Estimated by a model fitted to DFT

Mo₂N(100)/SrMg₂As₂(0001) junction by estimated r²SCAN+rVV10 (remark: this method failed a lab check: work of separation) -> work of interfacial separation 1.47 J/m2
NiSi(011)/Ag(110) junction by estimated r²SCAN+rVV10 -> work of interfacial separation 2.13 J/m2